Properties predicted by machine learning for materials that may not exist:

With ML-HSE06 with spin–orbit coupling, we obtain for an In0.1875Al0.25Ga0.5625As/AlAs heterostructure on Ge(110) (remark: this method failed a lab check) a CBM of the second layer relative to the first layer of -0.03 eV. With ML-HSE06 with spin–orbit coupling, we obtain for Al0.3125Ga0.6875As0.4375Sb0.5625/Zn0.375Mg0.625S0.875Se0.125 on ZnSe(001) (remark: this method failed a lab check) a CBM of the second layer relative to the first layer of 0.03 eV. With ML-HSE06 with spin–orbit coupling, we obtain for a MgS1−xSex (x = 0.0625)/InP heterostructure on GaSb(110) (remark: this method failed a lab check) a CBM of the second layer relative to the first layer of -0.86 eV. Calculations on an AlAs1−xSbx (x = 0.25)/ZnxMg1−xS (x = 0.375) heterostructure on InP(001) with ML-HSE06 with spin–orbit coupling (remark: this method failed a lab check) yield a CBM of the second layer relative to the first layer of 0.00 eV. With ML-HSE06 with spin–orbit coupling, we obtain for Si0.0625Ge0.84375Sn0.09375/Si on Ge(001) (remark: this method failed a lab check) a CBM of the second layer relative to the first layer of -0.77 eV. Calculations on In0.625Ga0.375P/InP on GaAs(110) with ML-HSE06 with spin–orbit coupling (remark: this method failed a lab check) yield a CBM of the second layer relative to the first layer of -0.19 eV. With ML-HSE06 with spin–orbit coupling, we obtain for an InP1−xSbx (x = 0.3125)/In0.25Al0.1875Ga0.5625Sb heterostructure on GaSb(001) (remark: this method failed a lab check) a CBM of the second layer relative to the first layer of 0.63 eV. Calculations on an AlxGa1−xSb (x = 0.125)/In0.5Al0.0625Ga0.4375As heterostructure on In0.875Al0.125As(001) with ML-HSE06 with spin–orbit coupling (remark: this method failed a lab check) yield a CBM of the second layer relative to the first layer of -0.87 eV. With ML-HSE06 with spin–orbit coupling, we obtain for an In0.75Al0.1875Ga0.0625As0.75Sb0.25/InxAl1−xAs (x = 0.9375) heterostructure on GaSb(001) (remark: this method failed a lab check) a CBM of the second layer relative to the first layer of -0.22 eV. With ML-HSE06 with spin–orbit coupling, we obtain for an In0.3125Al0.6875As0.375Sb0.625/AlxGa1−xSb (x = 0.75) heterostructure on InAs0.5P0.5(001) (remark: this method failed a lab check) a CBM of the second layer relative to the first layer of -0.01 eV. With ML-HSE06 with spin–orbit coupling, we obtain for an In0.6875Al0.1875Ga0.125As/InxAl1−xAs (x = 0.0625) heterostructure on InP(001) (remark: this method failed a lab check) a CBM of the second layer relative to the first layer of 0.56 eV. With ML-HSE06 with spin–orbit coupling, we obtain for an InxAl1−xN (x = 0.0625)/In0.0625Al0.8125Ga0.125N heterostructure on AlN(0001) (remark: this method failed a lab check) a CBM of the second layer relative to the first layer of -0.21 eV. Calculations on a Hg0.6875Zn0.3125S0.6875Te0.3125/In0.25Al0.75As0.25Sb0.75 heterostructure on InAs(001) with ML-HSE06 with spin–orbit coupling (remark: this method failed a lab check) yield a CBM of the second layer relative to the first layer of 1.41 eV. With ML-HSE06 with spin–orbit coupling, we obtain for an InxGa1−xAs (x = 0.1875)/Ge1−xSnx (x = 0.125) heterostructure on InP(110) (remark: this method failed a lab check) a CBM of the second layer relative to the first layer of 0.00 eV. With ML-HSE06 with spin–orbit coupling, we obtain for ZnS0.625Te0.375/In0.0625Al0.1875Ga0.75As0.75P0.25 on Hg0.625Zn0.375S(001) (remark: this method failed a lab check) a CBM of the second layer relative to the first layer of -0.11 eV. With ML-HSE06 with spin–orbit coupling, we obtain for an AlxGa1−xSb (x = 0.125)/In0.5Ga0.5As0.5Sb0.5 heterostructure on AlP0.6875Sb0.3125(001) (remark: this method failed a lab check) a CBM of the second layer relative to the first layer of -0.33 eV. With ML-HSE06 with spin–orbit coupling, we obtain for an InAs1−xSbx (x = 0.125)/AlxGa1−xSb (x = 0.375) heterostructure on GaSb(001) (remark: this method failed a lab check) a CBM of the second layer relative to the first layer of 1.23 eV. With ML-HSE06 with spin–orbit coupling, we obtain for an AlN/In0.0625Al0.1875Ga0.75N heterostructure on InN(10−10) (remark: this method failed a lab check) a CBM of the second layer relative to the first layer of -1.00 eV. Calculations on an In0.3125Ga0.6875As0.3125Sb0.6875/InxAl1−xSb (x = 0.125) heterostructure on InP(001) with ML-HSE06 with spin–orbit coupling (remark: this method failed a lab check) yield a CBM of the second layer relative to the first layer of 0.36 eV. With ML-HSE06 with spin–orbit coupling, we obtain for a Si1−xGex (x = 0.1875)/InxGa1−xP (x = 0.5625) heterostructure on GaAs(001) (remark: this method failed a lab check) a CBM of the second layer relative to the first layer of 0.58 eV. With ML-HSE06 with spin–orbit coupling, we obtain for an In0.1875Al0.0625Ga0.75As/AlxGa1−xAs (x = 0.875) heterostructure on GaAs(110) (remark: this method failed a lab check) a CBM of the second layer relative to the first layer of 0.25 eV. With ML-HSE06 with spin–orbit coupling, we obtain for an InxAl1−xAs (x = 0.5625)/In0.125Al0.6875Ga0.1875As0.625Sb0.375 heterostructure on In0.75Al0.25As(001) (remark: this method failed a lab check) a CBM of the second layer relative to the first layer of 0.54 eV. Calculations on a CdSe1−xTex (x = 0.125)/InAs1−xSbx (x = 0.125) heterostructure on GaSb(001) with ML-HSE06 with spin–orbit coupling (remark: this method failed a lab check) yield a CBM of the second layer relative to the first layer of -0.35 eV. With ML-HSE06 with spin–orbit coupling, we obtain for a GaAs1−xSbx (x = 0.5)/InxAl1−xAs (x = 0.6875) heterostructure on GaAs0.25Sb0.75(001) (remark: this method failed a lab check) a CBM of the second layer relative to the first layer of -0.13 eV.